These calculated values have been blurred a little, so none is exact

* theta-Al2O3, N_O-V_Al complex: approximate HSE06 (remark: N_O–v_Al can rearrange into a lower defect) charge-neutral pair binding energy 3.28 eV